Surrogate-model predictions

formula  theory  remark  work of interfacial separation [J/m²]
Pnma GeSe(100) on Pnma BaSi2O5(100)  ML-estimated r2SCAN+rVV10  -  0.38
tetragonal TiGa₃ (112)/hexagonal GaN (112̄0)  ML-estimated r2SCAN+rVV10  this method failed a lab check: work of separation  2.39
P4/mmm FePt(001) on P63/mmc Tm(10-11)  ML-estimated r2SCAN+rVV10  -  4.19
cubic CsAu (110)/tetragonal Cu₂ZnSiTe₄ (110)  ML-estimated r2SCAN+rVV10  -  0.75
Fd-3m SrPd2(111) on Fm-3m CoSi2(111)  ML-estimated r2SCAN+rVV10  -  2.22
tetragonal NdOBr (001)/tetragonal SrTiN₂ (001)  ML-estimated r2SCAN+rVV10  -  0.42
Fm-3m TiN(100) on Fm-3m RbH(100)  ML-estimated r2SCAN+rVV10  this method failed a lab check: work of separation  0.53
I4/mmm NbPd3(101) on P-6m2 MoP(0001)  ML-estimated r2SCAN+rVV10  -  4.86
P63mc AlN(10-10) on R-3 CrCl3(0001)  ML-estimated r2SCAN+rVV10  -  0.36
fcc Pt (100)/cubic MgAl₂O₄ (100)  ML-estimated r2SCAN+rVV10  this method failed a lab check: work of separation  1.72
tetragonal V₈N (110)/cubic LaPb₃ (110)  ML-estimated r2SCAN+rVV10  -  2.46
hexagonal LaGa₂ (101̄1)/cubic CsPbF₃ (110)  ML-estimated r2SCAN+rVV10  this method failed a lab check: work of separation  0.97